Machine-learning estimates, not calculations

{"formula": "CuAu(101) on MgSiN2(100) (β-NaFeO2 structure)", "xc": "surrogate r2SCAN+rVV10", "remark": "this method failed its lab check", "W_sep [J m-2]": 1.62}
{"formula": "orthorhombic Ba₂ZnAs₂(010) deposited on SnSe(010) [Cmcm]", "xc": "surrogate r2SCAN+rVV10", "W_sep [J m-2]": 0.62}
{"formula": "Hf-terminated aluminium diboride-type HfB₂(0001)–Ba(110) interface", "xc": "surrogate r2SCAN+rVV10", "remark": "this method has passed no lab check, and failed one on pairs that react", "W_sep [J m-2]": 1.8}
{"formula": "Ni(111) on Sr-ended SrMoO3(001) (cubic perovskite structure)", "xc": "surrogate r2SCAN+rVV10", "remark": "this method has passed no lab check, and failed one on pairs that react", "W_sep [J m-2]": 1.51}
{"formula": "I4/mcm V5Si3(100) on R-3m KLuS2(0001)", "xc": "surrogate r2SCAN+rVV10", "remark": "this method failed a lab check: work of separation", "W_sep [J m-2]": 0.49}
{"formula": "monoclinic Ni₃Sn₄(001) deposited on rhombohedral LaCuO₃(011̄2)", "xc": "surrogate r2SCAN+rVV10", "W_sep [J m-2]": 2.92}
{"formula": "fcc Pb(110) deposited on fcc Co(100)", "xc": "surrogate r2SCAN+rVV10", "W_sep [J m-2]": 2.36}
{"formula": "Mg-terminated cubic perovskite-type KMgF₃(001)–Sr(001) interface", "xc": "surrogate r2SCAN+rVV10", "remark": "this method failed a lab check: a work of adhesion's change between two substrates", "W_sep [J m-2]": 0.35}
{"formula": "orthorhombic BaCl₂(001) deposited on cubic GaAs(111)A", "xc": "surrogate r2SCAN+rVV10", "W_sep [J m-2]": 0.45}
{"formula": "trigonal ZrTe₂(0001) deposited on monoclinic Zn₃Mo₂O₉(001)", "xc": "surrogate r2SCAN+rVV10", "remark": "this method failed a lab check: work of separation", "W_sep [J m-2]": 0.24}
{"formula": "Fm-3m Ni(111) on Pm-3m ScPd3(100)", "xc": "surrogate r2SCAN+rVV10", "W_sep [J m-2]": 3.89}
{"formula": "orthorhombic Cr₃C₂(001) deposited on δ-Ni₂Si(101)", "xc": "surrogate r2SCAN+rVV10", "W_sep [J m-2]": 4.23}
{"formula": "rhombohedral Bi(0001) deposited on rhombohedral Ca₂AsI(101̄1)", "xc": "surrogate r2SCAN+rVV10", "remark": "this method failed a lab check: work of separation", "W_sep [J m-2]": 0.3}
{"formula": "cubic TiPtSn(110) deposited on cubic AlP(110)", "xc": "surrogate r2SCAN+rVV10", "W_sep [J m-2]": 1.76}
{"formula": "tetragonal Ni₃P(101) deposited on cubic AuZn(110)", "xc": "surrogate r2SCAN+rVV10", "W_sep [J m-2]": 2.58}
{"formula": "Pnma SrCaSn(001) on P63/mmc WSe2(0001)", "xc": "surrogate r2SCAN+rVV10", "W_sep [J m-2]": 0.57}
{"formula": "Cmcm ScGe(010) on P63/mmc Ti2GaN(0001)", "xc": "surrogate r2SCAN+rVV10", "W_sep [J m-2]": 3.04}
{"formula": "tetragonal Zr₃Si(100) deposited on tetragonal NbAs(001)", "xc": "surrogate r2SCAN+rVV10", "W_sep [J m-2]": 3.91}
{"formula": "P-6m2 InSe(0001) on R-3m Ba2PCl(0001)", "xc": "surrogate r2SCAN+rVV10", "W_sep [J m-2]": 0.17}
{"formula": "hexagonal NbN(101̄0) deposited on orthorhombic CaCl₂(100)", "xc": "surrogate r2SCAN+rVV10", "remark": "this method failed a lab check: work of separation", "W_sep [J m-2]": 0.19}
{"formula": "orthorhombic ZnSiN₂(010) deposited on cubic MnS(100)", "xc": "surrogate r2SCAN+rVV10", "W_sep [J m-2]": 1.93}
{"formula": "hexagonal BaAg₅(101̄0) deposited on cubic TiW(100) [bcc (100)]", "xc": "surrogate r2SCAN+rVV10", "W_sep [J m-2]": 2.51}
{"formula": "tetragonal ZnSnAs₂(110) deposited on tetragonal AgAuF₄(101)", "xc": "surrogate r2SCAN+rVV10", "W_sep [J m-2]": 1.28}
{"formula": "bcc W(100) deposited on rhombohedral RbNdSe₂(101̄4)", "xc": "surrogate r2SCAN+rVV10", "remark": "this method failed a lab check: work of separation", "W_sep [J m-2]": 1.67}
{"formula": "Pbcn V2C(110) on Fm-3m ZrO2(110)", "xc": "surrogate r2SCAN+rVV10", "remark": "this method failed a lab check: work of separation", "W_sep [J m-2]": 3.54}
{"formula": "P42/mnm CoF2(100) on F-43m GaP(110)", "xc": "surrogate r2SCAN+rVV10", "W_sep [J m-2]": 0.71}
{"formula": "C15 YNi₂(111) deposited on hexagonal WC(112̄0)", "xc": "surrogate r2SCAN+rVV10", "W_sep [J m-2]": 4.05}
{"formula": "TaN-terminated TaN(101̄1) (tungsten carbide type)–Co(0001) interface", "xc": "surrogate r2SCAN+rVV10", "remark": "this method has passed no lab check, and failed one on pairs that react", "W_sep [J m-2]": 3.79}
{"formula": "rutile-type ZnF₂(100)–W(110) interface", "xc": "surrogate r2SCAN+rVV10", "remark": "this method has passed no lab check, and failed one on pairs that react", "W_sep [J m-2]": 1.61}
{"formula": "Nb(110) on WO3(−101) (monoclinic tungsten trioxide structure)", "xc": "surrogate r2SCAN+rVV10", "remark": "this method failed a lab check: a work of adhesion's change between two substrates", "W_sep [J m-2]": 1.88}
{"formula": "orthorhombic HfGeTe₄(010) deposited on cubic MgTe₂(110)", "xc": "surrogate r2SCAN+rVV10", "W_sep [J m-2]": 0.21}
{"formula": "MAX-phase V₂GaC(0001) deposited on orthorhombic GeAsSe(001)", "xc": "surrogate r2SCAN+rVV10", "remark": "this method failed a lab check: work of separation", "W_sep [J m-2]": 2.49}